ML-r2SCAN gives Gd16ScAl15O47 [P1] an E$_{form}$ of -3.55 eV atom⁻¹. an ML model of a dielectric-dependent hybrid with spin–orbit coupling predicts that the SrZr$_{x}$Hf$_{1-x}$O$_{3}$ (x = 0.75)/KNbO$_{3}$ heterojunction, strained to PrScO$_{3}$ (001) (remark: this method failed a lab check) has a hole barrier from SrZr$_{0.75}$Hf$_{0.25}$O$_{3}$ into KNbO$_{3}$ of -0.59 eV.